Estimates from a network trained on simulations for materials that may not exist (not calculations)

[ML-r2SCAN+rVV10 and r2SCAN] beta-HfNI: hole polaron mass = 0.80 m_e
[ML-DFT-r2SCAN] C1 In2 S1 (#115): hole polaron mass = 0.72 m_e
[ML-DFT-r2SCAN] Ba2SrCrO6 (Fm-3m): hole polaron mass = 5.9 m_e
[ML-r2SCAN+rVV10 and r2SCAN] Mg1 Sb2 (#14): hole polaron mass = 0.38 m_e
[ML-DFT-r2SCAN] Cu1 O8 Tl1 W2 (#15): hole polaron mass = 4.4 m_e
[ML-DFT-r2SCAN] Zr2P2O (P63/mmc): hole polaron mass = 0.49 m_e
[ML-DFT-r2SCAN] HgCdBe2S4 (I-42m): hole polaron mass = 0.87 m_e
[ML-DFT-r2SCAN] In1 La1 O8 P2 (#119): hole polaron mass = 9.5 m_e
[ML-DFT-r2SCAN] Cr1 Cu2 O6 Sr1 (#14): hole polaron mass = 7.0 m_e
[ML-r2SCAN+rVV10 and r2SCAN] AgGa3P2Se2 (P-4m2): hole polaron mass = 0.68 m_e
[ML-DFT-r2SCAN] O3 Te1 (#14): hole polaron mass = 12.3 m_e
[ML-DFT-r2SCAN] K6SnTe3Se (P21/m): hole polaron mass = 4.6 m_e
[ML-DFT-r2SCAN] Ca4Ta6S19 (I23): hole polaron mass = 2.06 m_e
[ML-r2SCAN+rVV10 and r2SCAN] As2 Ga1 Lu1 S2 Sn2 (#156): hole polaron mass = 0.41 m_e
[ML-DFT-r2SCAN] As2 In1 O8 Y1 (#119): hole polaron mass = 10.4 m_e
[ML-r2SCAN+rVV10 and r2SCAN] Se4 Sn1 Te2 W2 (#187): hole polaron mass = 0.92 m_e